These calculated values have been blurred a little, so none is exact.

What does approximate DFT (r2SCAN) give for the diffusional activation energy of diffusion of W-site Al via W vacancies in W (tungsten)? about 5.4 eV.
For a system consisting of diffusion of Ag-site Ga via Ag vacancies in Ag (silver), the approximate DFT (r2SCAN) diffusional activation energy is 1.15 eV.
The approximate DFT (r2SCAN) data give the diffusional activation energy for Cu migration by the vacancy mechanism in Al (Fm-3m, fcc, on Al's site, paired with a vacancy of Al) as 1.47 eV.
For the diffusional activation energy of diffusion of Ta-site Mn via Ta vacancies in cubic Ta (tantalum) (No. 229, bcc), approximate DFT (r2SCAN) yields about 4.1 eV.
We report the approximate DFT (r2SCAN) diffusional activation energy for diffusion of Ru-site Nb via Ru vacancies in Ru (ruthenium) as 5.21 eV.
The diffusional activation energy that approximate DFT (r2SCAN) assigns to diffusion of Ir-site Ag via Ir vacancies in Ir (iridium) is about 4.10 eV.
Estimated diffusional activation energy for diffusion of Nb-site Pd via Nb vacancies in Nb (niobium) (approximate DFT (r2SCAN)): about 3.54 eV.
Within the approximate DFT (r2SCAN) approximation, the diffusional activation energy for diffusion of Au-site In via Au vacancies in Au (gold) takes the value 0.95 eV.
Result for diffusion of Al-site vanadium via Al vacancies in Al (aluminum), approximate DFT (r2SCAN) level, diffusional activation energy: about 2.38 eV.
The approximate DFT (r2SCAN) result for the diffusional activation energy of diffusion of Ag-site Mo via Ag vacancies in Ag (silver) is about 1.92 eV.
The approximate DFT (r2SCAN) diffusional activation energy for diffusion of Nb-site Si via Nb vacancies in Nb (niobium) is about 3.37 eV.
Result for Pd migration by the vacancy mechanism in Ni (Fm-3m, fcc, on Ni's site, paired with a vacancy of Ni), approximate DFT (r2SCAN) level, diffusional activation energy: about 2.69 eV.
We consider diffusion of W-site Ga via W vacancies in W (tungsten), for which the approximate DFT (r2SCAN) diffusional activation energy is about 5.16 eV.
When diffusion of Ta-site Si via Ta vacancies in cubic Ta (tantalum) (No. 229, bcc) is treated with approximate DFT (r2SCAN), the diffusional activation energy is 3.24 eV.
For the diffusional activation energy for diffusion of Ir-site Re via Ir vacancies in Ir (iridium), the approximate DFT (r2SCAN) value is about 5.59 eV.
What does approximate DFT (r2SCAN) give for the diffusional activation energy of Cr migration by the vacancy mechanism in Ru (P63/mmc, hcp, on Ru's site, paired with a vacancy of Ru)? 5.0 eV.
